Estimated by a model fitted to DFT

tetragonal TaP(101) grown on hexagonal Nd<sub>2</sub>O<sub>3</sub>(0001) by ML-predicted r²SCAN+rVV10 (remark: this method failed a lab check: work of separation) → work of separation (WoS) 1.61 J/m²
P63/mmc Ru(10-10) on P63/mmc MoS2(0001) by ML-predicted r²SCAN+rVV10 (remark: this method failed a lab check: work of separation) → work of separation (WoS) 1.75 J/m²